Estimates from a network trained on simulations for real and hypothetical materials (not calculations).

We ran ML-r²SCAN+rVV10 on Rb2Ce2USe6 [C2/m] (calculated at 300 K) and found that its thermal diffusivity α (lattice only) is 1.24 mm²/s.
When the scandium telluride Sc$_2$Te$_3$ [Immm, #71] (calculated at 300 K) is calculated with ML-r²SCAN+rVV10, the thermal diffusivity α (lattice only) is 3.86 mm²/s.
When the vanadium oxide V$_3$O$_4$ [P$\bar{4}$3m, #215] (calculated at 300 K) is calculated with ML-r²SCAN+U, the thermal diffusivity α (lattice only) is 7.9 mm²/s.
When InTi8Nb8Sb7O48 [P1] (at 300 K) is calculated with ML-DFT (r2SCAN), the thermal diffusivity α (lattice only) is 0.78 mm²/s.